According to ML-r²SCAN+rVV10 with HSE06 band edges, a Zr interstitial in Zr2OS3 in C2/m, #12 (in the growth that favours it most) (remark: further charges may be stable) has a formation energy with the Fermi level at midgap of -0.7 eV.
At the ML-r²SCAN+rVV10 level, Si10H7Cl2MnO2 in P-1, #2 shows an effective mass (holes) of 4 m₀.
According to ML-r²SCAN with HSE06 band edges, CaSn3 on BeTe(001) (remark: this method failed a lab check) has a barrier height Φ_Bn of 1.4 eV.
According to ML-r²SCAN+rVV10 with HSE06 band edges, the orthorhombic SiS2(100)/hexagonal InN(10-10) interface has a band offset VBM(film) − VBM(substrate) of -1.5 eV.